# A fitted model's guesses for possibly hypothetical materials (not simulated directly)

crystal & space group & case & method & remark & ε(−/0) − E$_v$ [eV] \\
\hline
AuAsO$_2$ & C2, No. 5 & C$_\text{O}$ & ML-r2SCAN with HSE06 band edges & further charges may be stable & 1.1 \\
silica & P3$_2$21, No. 154 & Al$_\text{Si}$ & ML-r2SCAN & further charges may be stable & 2.2 \\